{"formula": "Cu3(AsO4)2", "sg": "P-1, No. 2", "xc": "ML-r2SCAN+rVV10", "isochoric specific heat at 298 K [J/(g K)]": 0.50}
{"formula": "Cu2MgSiTe2Se2", "sg": "C2, No. 5", "xc": "ML-r²SCAN", "isochoric specific heat at 298 K [J/(g K)]": 0.31}
{"formula": "scandium iron gallium boride Sc2Fe5GaB2", "sg": "P4/mbm, No. 127", "xc": "ML-r²SCAN", "isochoric specific heat at 298 K [J/(g K)]": 0.47}
{"formula": "ZnAlSbSe", "sg": "R3m, No. 160", "xc": "ML-r2SCAN+rVV10", "isochoric specific heat at 298 K [J/(g K)]": 0.32}